- amorphous Zr44La38Si18 oxide: ML-r2SCAN+rVV10 (remark: a learned potential made the glass) density 5.34 g/cm³
- amorphous Zn71Ge16Na9B4 oxide: ML-r2SCAN+rVV10 (remark: a learned potential made the glass) density 4.96 g/cm³
- amorphous Hf67Ta26Zr7 oxide: ML-r2SCAN+rVV10 (remark: a learned potential made the glass) density 8.83 g/cm³
- amorphous Si73Te18B9 oxide: ML-r2SCAN+rVV10 (remark: a learned potential made the glass) density 2.89 g/cm³